A fitted model's guesses for possibly hypothetical materials (not calculations).

Q: What does ML-r2SCAN and r2SCAN+rVV10 give for C30H30HgN4 in Immm?
A: The static k value is 3.9.

Task: estimate the ML-r²SCAN result for SnYSbSe in Pca21.
Answer: static k value 26

Q: What does ML-r²SCAN give for trigonal Sc2Be2Ge3Se3O8 in P-3?
A: The static k value is 10.

Task: estimate the ML-r²SCAN result for LaAsO3 in P21/m.
Answer: static k value 23

Q: What does ML-r2SCAN+U and HSE06 give for TlFeF3 in Cmmm?
A: The static k value is 19.

Task: estimate the ML-r²SCAN result for monoclinic AgNb(PO4)2 in C2/m.
Answer: static k value 12

Q: What does ML-r2SCAN+rVV10 give for hexagonal InSiSe3 in P63/mcm?
A: The static k value is 12.

Task: estimate the ML-HSE06 result for RaWNF5 in P21.
Answer: static k value 8

Q: What does ML-r²SCAN give for monoclinic MgMnCa2O4 in Pm?
A: The static k value is 15.

Q: What does ML-r²SCAN give for AlMgF4 in Pnma?
A: The static k value is 7.

Task: estimate the ML-r²SCAN result for monoclinic LiW2NO8 in C2/c.
Answer: static k value 13

Task: estimate the ML-r2SCAN and HSE06 result for orthorhombic Mg2ScIn2CuO12 in Iba2.
Answer: static k value 13

Task: estimate the ML-r2SCAN and r2SCAN+rVV10 result for CdGaPS in R3m.
Answer: static k value 10

Task: estimate the ML-r²SCAN result for K3NaBe2O4 in P1.
Answer: static k value 8

Task: estimate the ML-r2SCAN and r2SCAN+rVV10 result for orthorhombic Cs2PtTe2 in Immm.
Answer: static k value 9

Q: What does ML-r²SCAN give for monoclinic SrZnF4 in P21/c?
A: The static k value is 10.